FeNi₄Zn₃ intermetallic [I-4m2, #119] was studied in ML-r2SCAN meta-GGA, where its ΔEf equals -0.17 eV atom⁻¹.
iron chromium scandium fluoride (FeCr₈Sc₇F₄₈) [Aem2, #39] was studied in ML-r2SCAN+U, where its G equals 41.0 GPa.
Within ML-HSE06 hybrid DFT, Rb₂PdBr₄ (rubidium tetrabromopalladate(II)) [P4/mmm, #123] is found to have an estimated E_gap of 2.71 eV.
Within ML-r2SCAN+rVV10 with HSE06 band edges, a cubic Cu₃NbSe₄ (110)/orthorhombic Ta₃N₅ (001) heterostructure is found to have a valence band offset of the film with respect to the substrate of 0.32 eV.